Machine-learning estimates, not calculations

## baddeleyite-type HfO$_2$, Ta at the Hf position adjacent to the Li interstitial
ML-estimated HSE results
remark: shallow levels aren't counted
trap level E$_t$ − E$_v$ (+/0): 4.78 eV

## 3C-SiC (#216), Au at the Si position adjacent to a C antisite on the Si site
estimated HSE results
remark: shallow levels aren't counted
trap level E$_t$ − E$_v$ (0/-): 0.9 eV